Wherever a method is named below, the value is a machine-learned estimate of what it would give, not a calculation or measurement. Some random noise has been added.

We consider PtGa2 (fluorite type) on Ge(111) with one Au atom in an interstitial position at the interface (remark: an idealized interface), for which the surrogate r2SCAN minimum segregation energy (interface minus semiconductor interior, at the most favourable site) is -1.41 eV.
The bulk-to-interface segregation energy obtained with surrogate r2SCAN for an interstitial F atom sitting between the ReSi (relaxed from COD 4124670) film and the Si(111) surface (remark: an idealized interface) is -1.79 eV.
Note that the surrogate r2SCAN interfacial segregation energy for a substitutional Al atom at the junction of Sn and Ge(111) (remark: an idealized interface) is -0.2 eV.
The short answer is that the surrogate r2SCAN segregation energy (dopant energy at the best interface site minus that inside the semiconductor) for an interface between Cu (fcc) and Si(111) containing one S atom in an interstitial position (remark: an idealized interface) is -0.67 eV.
Going by surrogate r2SCAN, the minimum segregation energy (interface minus semiconductor interior, at the most favourable site) for the IrO2 (rutile type)/Si(110) heterointerface hosting an interstitial Ni atom (remark: an idealized interface) should be -0.88 eV.
Result for C on the Si sublattice at the boundary between Si(001) and a film of amorphous SiO1.22N0.52 (remark: an idealized interface; a learned potential made the glass), surrogate r2SCAN level, segregation energy: about -1.1 eV.
Using surrogate r2SCAN, we find that the interface segregation energy for the HfRh3/Si(111) heterointerface hosting an extra Ti atom between lattice sites (remark: an idealized interface) is about -2.4 eV.
Note that the surrogate r2SCAN segregation energy per atom (most stable interface position minus a position inside the semiconductor) for the Zr_i defect at the boundary between SiGe(001) and a film of ScPt (remark: an idealized interface) is -1.7 eV.
In surrogate r2SCAN, the energy of segregation (dopant at the optimal interface site minus dopant in the semiconductor) associated with the P_Si substitutional defect at the interface of Si(111) with an overlayer of Cu (remark: an idealized interface) is about -0.92 eV.
The surrogate r2SCAN result for the bulk-to-interface transfer energy (dopant energy at the best interface site minus that in the semiconductor) of the Co interstitial placed at the Re-on-Ge(001) interface (remark: an idealized interface) is about -2.64 eV.
As for the F interstitial sitting between the PtSi film and the Ge(110) surface (remark: an idealized interface), the bulk-to-interface segregation energy with surrogate r2SCAN comes out at -0.3 eV.
The surrogate r2SCAN number for the segregation energy (minimum dopant energy over interface sites minus its energy within the semiconductor) of As substituting for Ge at the interface of Ge(001) with an overlayer of HfGa2 (remark: an idealized interface) is -1.20 eV.
The predicted segregation energy (best interface site versus semiconductor bulk, negative values favour pile-up) for one Ru atom in an interstitial position at the junction of Sc5Si3 (Mn5Si3 type) and SiGe(001) (remark: an idealized interface), using surrogate r2SCAN, is about -2.5 eV.
For reference, the surrogate r2SCAN bulk-to-interface segregation energy for the Y2In/Si(111) heterointerface hosting B occupying one Si site (remark: an idealized interface) is -1.3 eV.
